Estimated by a model fitted to DFT

Ce(001) on LiYF4(112) (scheelite structure)
functional: ML-estimated r2SCAN+rVV10
remark: this method failed a lab check: a work of adhesion's change between two substrates
work of separation: 0.8 J/m²

cubic Ca2Nb2O7(110) on cubic MgTe2(110)
functional: ML-estimated r2SCAN+rVV10
work of separation: 0.5 J/m²

cubic TiRe(110) on tetragonal NbPd3(001)
functional: ML-estimated r2SCAN+rVV10
work of separation: 5.2 J/m²

rhombohedral NaN3(01-12) on tetragonal HfO2(001)
functional: ML-estimated r2SCAN+rVV10
work of separation: 0.7 J/m²

Im-3m Mo(110) on P63/mmc MoTe2(0001)
functional: ML-estimated r2SCAN+rVV10
remark: this method failed a lab check: work of separation
work of separation: 1.6 J/m²

hexagonal SrAg5(10-10) on cubic Li(110)
functional: ML-estimated r2SCAN+rVV10
work of separation: 1.6 J/m²

orthorhombic CaPtO3(001) on cubic SnTe(100)
functional: ML-estimated r2SCAN+rVV10
work of separation: 1.3 J/m²

Fm-3m Cu(111) on Fm-3m ScN(100)
functional: ML-estimated r2SCAN+rVV10
remark: this method failed a lab check: work of separation
work of separation: 1.6 J/m²

cubic ZrW2(110) on cubic YRh2(110)
functional: ML-estimated r2SCAN+rVV10
work of separation: 5.7 J/m²

cubic SmRh(100) on cubic LaPd3(110)
functional: ML-estimated r2SCAN+rVV10
work of separation: 3.5 J/m²

P4/mmm PdHg(111) on I41/amd ThCl4(101)
functional: ML-estimated r2SCAN+rVV10
remark: this method failed a lab check: work of separation
work of separation: 0.5 J/m²

rhombohedral Mo3Te4(01-12) on cubic PdAs2(110)
functional: ML-estimated r2SCAN+rVV10
work of separation: 0.8 J/m²

rhombohedral MoS2(0001) on rhombohedral Sb2Te3(0001)
functional: ML-estimated r2SCAN+rVV10
work of separation: 0.3 J/m²

cubic Nb3Sn(100) on cubic Nb(100)
functional: ML-estimated r2SCAN+rVV10
work of separation: 4.2 J/m²

tetragonal NbIr(110) on cubic Pb(111)
functional: ML-estimated r2SCAN+rVV10
work of separation: 2.5 J/m²

tetragonal NbRu(111) on cubic Si(100)
functional: ML-estimated r2SCAN+rVV10
remark: this method failed a lab check: work of separation
work of separation: 4.5 J/m²